Surrogate-model predictions

Q: What does estimated HSE06 give for the Bi_Si-Pd_Si complex in silicon?
A: The complex binding energy for total charge 0 is 0.57 eV.

Task: estimate the estimated HSE06 result for the interstitial Ti atom with charge 0 in 4H-SiC.
Answer: hopping barrier for long-range diffusion 2.75 eV

Task: estimate the estimated HSE06 result for a nearest-neighbor pair of a C interstitial and Ag at a Ge site in germanium (remark: shallow levels aren't counted).
Answer: transition level above valence band (0/-1) 0.26 eV

Task: estimate the ML-predicted HSE06 result for a nearest-neighbor pair of an extra, interstitial F atom and Y in place of one Al atom in α-Al2O3.
Answer: binding energy (positive if they attract) (Fermi level at the valence band's top) 0.35 eV

Task: estimate the estimated HSE06 result for the C_Ga-Nb_Ga complex in zinc-blende GaAs [F-43m].
Answer: equilibrium binding energy at the conduction band's bottom 0.45 eV

Q: What does estimated HSE06 give for a F atom at an interstitial site next to interstitial N in molybdenite (MoS2) [P63/mmc] (remark: shallow levels aren't counted)?
A: The transition level above valence band (-1/-2) is 1.34 eV.

Task: estimate the ML-HSE06 result for the In-on-Be substitution and one Ga atom in place of a host Be atom side by side in wurtzite BeO [P63mc] (remark: shallow levels aren't counted).
Answer: (0/-2) level measured from the valence band maximum 7.77 eV

Q: What does ML-estimated r2SCAN give for the +2 state of Fe_Y–V_Y pair in YOF (rhombohedral)?
A: The migration barrier is 3.53 eV.

Q: What does ML-HSE06 give for diffusing In interstitials, q = +3 in ZrO2 (tetragonal)?
A: The migration enthalpy is 1.76 eV.

Q: What does ML-predicted HSE06 give for the N_O-C_i pair in wurtzite ZnO [P63mc]?
A: The pair binding energy at total charge +2 is 1.71 eV.

Q: What does surrogate HSE06 give for a Na_i interstitial beside As on the Hf site in polar orthorhombic HfO2?
A: The binding energy (positive if they attract) (As_Hf(+1) + Na_i(+1) → As_Hf–Na_i(+2)) is 0.31 eV.

Q: What does estimated HSE06 give for the I_N-Mn_Ga pair in hexagonal GaN (remark: shallow levels aren't counted)?
A: The transition level above valence band (+2/+1) is 0.87 eV.

Q: What does ML-estimated HSE06 give for substitutional Na on the Zn sublattice paired with a Cl_i interstitial in zinc-blende ZnS?
A: The binding energy associated with Na_Zn(-1) + Cl_i(+1) → Na_Zn–Cl_i(0) is 0.94 eV.

Task: estimate the surrogate r2SCAN result for C in interstitial configuration [0] in ZnTe (zinc-blende).
Answer: diffusion barrier 0.62 eV

Task: estimate the estimated HSE06 result for Sn on C's site next to interstitial Cl in C [Fd-3m] (remark: shallow levels aren't counted).
Answer: 0/-1 thermodynamic level (from VBM) 4.11 eV

Task: estimate the ML-estimated HSE06 result for the As_O-As_Si complex in α-quartz SiO2 (remark: shallow levels aren't counted).
Answer: thermodynamic +3/+2 level above the valence band 0.42 eV

Q: What does ML-HSE06 give for a nearest-neighbor pair of a missing oxygen atom and substitutional copper on the indium sublattice in c-In2O3?
A: The binding energy (attraction positive) for Cu_In(-2) + v_O(+2) → Cu_In–v_O(0) is 2.43 eV.

Q: What does estimated HSE06 give for the P_Si-Na_i complex in beta-Si3N4 [P63/m]?
A: The neutral complex dissociation energy is 3.48 eV.

Q: What does ML-predicted HSE06 give for the nearest-neighbour configuration of one O atom in an interstitial position and one Ni atom in an interstitial position in β-Ga2O3 (remark: shallow levels aren't counted)?
A: The transition level above valence band (+2/0) is 2.21 eV.

Q: What does ML-predicted HSE06 give for magnesium replacing a boron atom beside fluorine in place of one nitrogen atom in BN [F-43m] (remark: shallow levels aren't counted)?
A: The transition level above valence band (+1/0) is 4.16 eV.

Task: estimate the ML-estimated r2SCAN result for zinc migration by the vacancy mechanism in Cu [Fm-3m] (fcc, on Cu's site, paired with a vacancy of Cu).
Answer: migration barrier 0.82 eV

Q: What does estimated HSE06 give for Ti at a site normally held by Hf and Mg substituting for Zr on neighbouring sites in Hf0.5Zr0.5O2 in hafnia's polar orthorhombic form, with Hf and Zr in alternate (001) planes?
A: The binding energy for E_F pinned at the conduction band's bottom is -0.53 eV.

Q: What does ML-predicted HSE06 give for Ca at a site normally held by Ti directly beside the Si_Ti substitutional defect in rutile (TiO2) (remark: shallow levels aren't counted)?
A: The distance of the 0/-2 level below the conduction band is 2.7 eV.

Task: estimate the surrogate HSE06 result for S on O's site next to a vacancy of Sn in rutile SnO2.
Answer: binding energy (positive if they attract) (S_O(+4) + v_Sn(0) + h⁺ → S_O–v_Sn(+5)) 7.88 eV

Task: estimate the ML-predicted r2SCAN result for F interstitial in Pt (fcc).
Answer: migration barrier 0.97 eV

Q: What does ML-estimated HSE06 give for Mg at a site normally held by Cd directly beside an interstitial Li atom in zinc-blende CdTe?
A: The binding energy for Mg_Cd(0) + Li_i(+1) → Mg_Cd–Li_i(+1) is 0.02 eV.

Task: estimate the estimated HSE06 result for Ti substituting for La next to Y in place of one La atom in rhombohedral perovskite LaAlO3 (remark: shallow levels aren't counted).
Answer: energy of the +2/+1 transition above the valence band top 0.12 eV

Task: estimate the ML-predicted r2SCAN result for N(i) in the -1 charge state in InP [F-43m] (zinc-blende).
Answer: activation energy for migration 1.59 eV

Task: estimate the ML-HSE06 result for the nearest-neighbour pair of the Ga_S substitutional defect and C occupying one S site in bulk 2H-WS2.
Answer: binding energy (positive if they attract) (C_S(0) + Ga_S(+1) → C_S–Ga_S(+1)) 1.26 eV

Q: What does ML-predicted HSE06 give for N on O's site next to Zn on Mg's site in rock-salt MgO (remark: shallow levels aren't counted)?
A: The transition level for 0/-1 relative to the VBM is 2.45 eV.

Task: estimate the ML-predicted r2SCAN result for migration of interstitial N in SrTiO3 [I4/mcm] (tetragonal, charge +1).
Answer: migration enthalpy 1.18 eV

Q: What does estimated HSE06 give for the Mn_i defect paired with Cd occupying one Ge site at nearest-neighbour distance in rutile GeO2?
A: The E_B (neutral) is 5.83 eV.